These calculated values have been blurred a little, so none is exact.

Approximate HSE06 | a Mg–Ti defect pair (Mg(Hf)–Ti(Hf)) in monoclinic HZO (Pc, atomically ordered alloy) (remark: the host may rearrange around Mg_Hf–Ti_Hf(+2); the host may rearrange around Mg_Hf(+1); a lower state of Mg_Hf(+1) may be missing) | pair binding energy for Mg(Hf)[1+] + Ti(Hf)[1+] -> (Mg(Hf)-Ti(Hf))[2+] (energy cost of separating the pair) | about 0.4 eV
Property: pair binding energy for Zn(Cu)[1+] + H(i)[0] -> (Zn(Cu)-H(i))[1+] (energy cost of separating the pair); system: a Zn–H defect pair (Zn(Cu)–H(i)) in cubic cuprous oxide (Pn-3m); approximate HSE06 value: 0.2 eV.
Question: For an Al–Ti defect pair (Al(Si)–Ti(Hf)) in tetragonal hafnium silicate (I41/amd), what is the pair binding energy for Al(Si)[1+] + Ti(Hf)[1+] -> (Al(Si)-Ti(Hf))[2+] (energy cost of separating the pair) in approximate PBE0? Answer: 0.1 eV.
Here the pair binding energy for EF at the CBM (energy cost of separating the pair) for a vacancy–H defect pair (V(Ti)–H(i)) in antiferrodistortive strontium titanate (remark: sensitive to the host's soft mode; the perfect host can distort, which the reference lacks; v_Ti can rearrange into a lower defect) is given by approximate HSE06 as about 1.95 eV.
System: a C–N defect pair (C(i)–N(i)) in 4H-silicon carbide (remark: N_i can rearrange into a lower defect); functional: approximate HSE06; pair binding energy for C(i)[1+] + N(i)[0] -> (C(i)-N(i))[1+] (energy cost of separating the pair): about 4.3 eV.
In approximate HSE06, the pair binding energy for EF at the VBM (energy cost of separating the pair) associated with a S–Y defect pair (S(N)–Y(Al)) in wurtzite aluminum nitride is about -0.45 eV.
For a Cl–vacancy defect pair (Cl(C)–V(C)) in 4H-silicon carbide (P63mc) (remark: Cl_C–v_C(+5) may not be converged), the approximate r2SCAN pair binding energy for Cl(C)[3+] + V(C)[2+] -> (Cl(C)-V(C))[5+] (energy cost of separating the pair) is about -1.97 eV.
For N on O's site next to Sn on Zn's site in wurtzite ZnO (P63mc) (remark: the host may rearrange around N_O(+3)), the pair binding energy for EF at the VBM (energy cost of separating the pair) expected from approximate HSE06 is about -1.3 eV.
For a system consisting of a Ga–N defect pair (Ga(Ge)–N(Ge)) in α-germanium, the approximate HSE06 pair binding energy for EF at midgap (energy cost of separating the pair) is about 1.3 eV.
Approximate HSE06 | a Mg–vacancy defect pair (Mg(B)–V(B)) in h-boron nitride (remark: Mg_B–v_B(-4) may not be converged; Mg_B–v_B can rearrange into a lower defect; v_B(-3) may not be converged; v_B can rearrange into a lower defect) | pair binding energy for Mg(B)[1-] + V(B)[3-] -> (Mg(B)-V(B))[4-] (energy cost of separating the pair) | 0.28 eV
Within the approximate HSE06 approximation, the pair binding energy for Ga(As)[1-] + Ga(As)[0] -> (Ga(As)-Ga(As))[1-] (energy cost of separating the pair) for a Ga–Ga defect pair (Ga(As)–Ga(As)) in zincblende gallium arsenide takes the value about 1.08 eV.
